Surrogate-model predictions

At the ML-predicted HSE06 level, substitutional C on the N site directly beside the N_i defect in wurtzite GaN in P63mc (remark: shallow levels aren't counted) shows a transition level above valence band (+3/+2) of 0.4 eV. According to ML-estimated HSE06, Ga substituting for Zr paired with Mn in place of one Zr atom in monoclinic ZrO2 (remark: shallow levels aren't counted) has a ε(+1/0) referenced to the valence band edge of 0.87 eV. According to estimated HSE06, Cl occupying one S site directly beside a single Be interstitial in bulk 2H-MoS2 (remark: shallow levels aren't counted) has a position of the +2/+1 level above the VBM of 0.42 eV. At the surrogate HSE06 level, the Cd_Ti-Cl_O pair in tetragonal SrTiO3 in I4/mcm (remark: shallow levels aren't counted) shows a transition level above valence band (+2/+1) of 0.5 eV. According to ML-estimated HSE06, B on Hf's site next to Sc on Hf's site in monoclinic HfO2 (remark: shallow levels aren't counted) has a transition level for 0/-2 relative to the VBM of 1.33 eV. According to ML-HSE06, the As_N-N_i complex in wurtzite AlN (remark: shallow levels aren't counted) has a 0/-1 charge-state transition energy above the VBM of 3 eV. At the estimated HSE06 level, a single Na interstitial directly beside substitutional Y on the Ti site in rutile TiO2 (remark: shallow levels aren't counted) shows a transition level above valence band (+2/0) of 0.37 eV. According to ML-predicted HSE06, a complex of a single Be atom replacing B and a single P atom replacing N at nearest-neighbour separation in c-BN (remark: shallow levels aren't counted) has a transition level above valence band (+1/0) of 1.08 eV. According to surrogate HSE06, a Cl atom occupying an O lattice site next to an interstitial vanadium atom in A-type La2O3 (remark: shallow levels aren't counted) has a transition level above valence band (+2/+1) of 3.91 eV. At the surrogate HSE06 level, Sc on Si's site next to interstitial O in quartz (SiO2) in P3221 (remark: shallow levels aren't counted) shows a E(0/-1) − E_VBM of 2.76 eV. At the ML-predicted HSE06 level, Be on Y's site next to interstitial Na in cubic Y2O3 in Ia-3 (remark: shallow levels aren't counted) shows a transition level above valence band (-1/-2) of 5.6 eV. At the ML-estimated HSE06 level, Mn in place of one Zr atom paired with P at an O site in HfZrO4 in Pc (an ordered alloy) (remark: shallow levels aren't counted) shows a position of the -2/-3 level above the VBM of 3.47 eV. According to surrogate HSE06, the nearest-neighbour pair of the C_S substitutional defect and the B_W substitutional defect in 2H-WS2 (remark: shallow levels aren't counted) has a E(-2/-3) − E_VBM of 1.2 eV. According to ML-HSE06, sodium replacing an indium atom paired with zinc in place of one indium atom in CuAu-I ordered InGaAs2 in P-4m2 (an ordered alloy) (remark: shallow levels aren't counted) has a thermodynamic charge transition level (0/-1) from the valence band of 0.07 eV. At the estimated HSE06 level, F on Si's site next to Si on C's site in 4H-SiC (remark: shallow levels aren't counted) shows a transition level above valence band (0/-1) of 2.15 eV. According to ML-predicted HSE06, C on As's site next to Cd on B's site in zinc-blende BAs (remark: shallow levels aren't counted) has a location of ε(-1/-2) above the valence band edge of 1.19 eV. At the estimated HSE06 level, a C atom occupying an O site paired with a vacancy on the Ge site in rutile GeO2 (remark: shallow levels aren't counted) shows a thermodynamic charge transition level (-2/-4) from the valence band of 3.65 eV. According to estimated HSE06, an Al_Mg substitution next to Ge on the Mg site in rock-salt MgO (remark: shallow levels aren't counted) has a +1/-1 thermodynamic level (from VBM) of 5.58 eV. At the ML-predicted HSE06 level, a Fe atom at an interstitial site beside Se substituting for Si in diamond cubic Si (remark: shallow levels aren't counted) shows a position of the +1/0 level above the VBM of 0.76 eV. At the ML-estimated HSE06 level, a nearest-neighbor pair of chlorine at an oxygen site and chlorine at an oxygen site in Cu2O in Pn-3m (remark: shallow levels aren't counted) shows a transition level above valence band (+2/0) of 0.86 eV. According to surrogate HSE06, a missing Sn atom beside Cl at an O site in rutile SnO2 (remark: shallow levels aren't counted) has an energy of the -2/-3 transition above the valence band top of 2.38 eV. At the surrogate HSE06 level, Al at a site normally held by Ge in the first coordination shell of a single Zn atom replacing Ge in germanium (remark: shallow levels aren't counted) shows a transition level above valence band (-2/-3) of 0.52 eV. According to ML-HSE06, the Nb-on-Ga substitution next to F on the As sublattice in zinc-blende GaAs (remark: shallow levels aren't counted) has a transition level above valence band (+2/0) of 0.59 eV. At the ML-predicted HSE06 level, F on O's site next to O on Al's site in theta-Al2O3 in C2/m (remark: shallow levels aren't counted) shows a ε(+3/+2) referenced to the valence band edge of 0.11 eV.